Task: estimate the ML-r2SCAN+rVV10 with HSE06 band edges result for the Cu(111)/corundum-structured Ga$_2$O$_3$(0001) interface.
Answer: φ$_{Bn}$ 1.96 eV

Q: What does ML-r²SCAN give for the (110) surface of PrCd in Pm-3m?
A: The surface energy γ is 0.85 J/m2.

Q: What does ML-r²SCAN give for a neutral missing Hf atom (VHf) in Hf1 Se1 Ta3 in Pnma (hafnium-rich environment)?
A: The ΔE$_f$ is 3.12 eV.

Task: estimate the ML-r2SCAN+rVV10 result for a hexagonal La(0001)/tetragonal Ta$_2$B(001) stack, coincidence cell 3 (remark: this method failed a lab check).
Answer: work per unit area to separate the interface into two free surfaces 3.10 J/m2